Surrogate-model predictions for real and hypothetical materials (not simulated directly):

Q: What does ML-r²SCAN, without spin-orbit coupling, averaged at 300 K, over all directions give for strontium silver zirconium oxide (Sr$_{2}$Ag$_{2}$ZrO$_{5}$) (space group C2/m)?
A: The mean hole mass is 1.90 mₑ.

Q: What does ML-r²SCAN+U give for InMo(BO$_{3}$)$_{2}$ (space group P2$_{1}$)?
A: The hole mass is 9.0 m_e.

Task: estimate the ML-r²SCAN+rVV10 result for cesium silver bromide (Cs$_{4}$AgBr$_{5}$) (space group P4$_{2}$/mcm).
Answer: hole mass 2.45 m_e

Task: estimate the ML-r²SCAN+rVV10 result for Cs2HgSnS4 (space group P2/c).
Answer: hole mass 2.31 m_e

Task: estimate the ML-r²SCAN+rVV10 result for copper plutonium bromide (CuPuBr$_{6}$) (space group C2/m).
Answer: hole mass 2.53 m_e

Q: What does ML-r²SCAN+U give for CsAlCr$_{2}$Fe$_{14}$O$_{23}$ (space group P-1)?
A: The hole mass is 14.9 m_e.

Task: estimate the ML-HSE06 with spin-orbit coupling where it matters, averaged at 300 K, over all directions result for Mg$_{2}$Be$_{12}$Cd$_{4}$Se$_{3}$S$_{15}$ (space group P-1).
Answer: mean hole mass in HSE06 1.04 mₑ

Task: estimate the ML-r²SCAN+rVV10 result for scandium thallium indium iodide (Sc$_{5}$Tl$_{2}$In$_{3}$I$_{30}$) (space group C2).
Answer: hole mass 2.60 m_e